Neural-network predictions for possibly hypothetical materials

the LiInMnS3 (130) surface (Cmcm) was studied in ML-r2SCAN, where its ionization potential equals 5.21 eV. the Na2GeO3 (10-1) surface (C2/m) was studied in ML-r2SCAN, where its ionization potential equals 5.37 eV. the NaLa5Se8 (120) surface (I-4) was studied in ML-r²SCAN+rVV10, where its ionization potential equals 5.04 eV. The (100) surface of Sc2Sn2S7 (Ama2) was studied in ML-r2SCAN, where its ionization potential equals 6.71 eV. Within ML-r2SCAN, the Th2IrO6 (11-2) surface (C2/c) is found to have an ionization potential of 4.95 eV. The (100) surface of Rb2NbVSe6 (P212121) was studied in ML-r²SCAN+rVV10, where its ionization potential equals 4.95 eV. the LiBaAsS4 (011) surface (Pnma) was studied in ML-r2SCAN, where its ionization potential equals 5.45 eV. the ordered CdSe0.75S0.25 (010) surface (Pmn21) was studied in ML-r²SCAN+rVV10, where its ionization potential equals 6.00 eV. Within ML-r²SCAN+U, the RbCrNiPF11 (110) surface (P-1) is found to have an ionization potential of 8.05 eV. the MgBeSiO4 (001) surface (Pnma) was studied in ML-r2SCAN, where its ionization potential equals 6.99 eV. The (100) surface of Ga2InN3 (C2/m) was studied in ML-r²SCAN+rVV10, where its ionization potential equals 5.31 eV. Within ML-r2SCAN, the NaGa5ON5H (001) surface (C2/m) is found to have an ionization potential of 3.28 eV. Within ML-r2SCAN, the Sr4Y2Hf14TiO37 (310) surface (Cmc21) is found to have an ionization potential of 5.80 eV. Within ML-r²SCAN+rVV10, the (H3O)(HF)F (012) surface (P21/c) is found to have an ionization potential of 9.16 eV. the NaLiSiH2F8 (110) surface (P1) was studied in ML-r2SCAN, where its ionization potential equals 9.42 eV. the Be12GaAl3Sb8Te10 (010) surface (P21212) was studied in ML-r²SCAN+rVV10, where its ionization potential equals 4.85 eV. the Sr3FeN3 (130) surface (Cmcm) was studied in ML-r2SCAN, where its ionization potential equals 2.23 eV. The (010) surface of Ta3O6N (Cc) was studied in ML-r²SCAN+rVV10, where its ionization potential equals 6.80 eV. the K2Pt(OH)6 (10-10) surface (P-3) was studied in ML-r²SCAN+rVV10, where its ionization potential equals 4.30 eV. Within ML-r²SCAN+rVV10, the KNbTeO6 (0001) surface (P-6c2) is found to have an ionization potential of 5.69 eV. The (102) surface of LiAc2NaO4 (P21) was studied in ML-r2SCAN, where its ionization potential equals 3.77 eV. Within ML-r2SCAN, the (100) surface of Tl2YNpO6 (Fm-3m) is found to have an ionization potential of 5.29 eV. Within ML-r2SCAN, the (102) surface of SrMgS2 (Pnma) is found to have an ionization potential of 4.92 eV. the SnP3O9 (10-10) surface (P-6c2) was studied in ML-r2SCAN, where its ionization potential equals 7.09 eV.